Surrogate-model predictions

At the ML-r2SCAN+rVV10 level, P4/mmm CoPt(001) on P-3m1 Tm2O2S(0001) (remark: this method failed a lab check: work of separation) shows a work of separation of 2.04 J/m².